fcc gold, dilute Sn dopant | ML-r2SCAN | heat of solution from its element 0.10 eV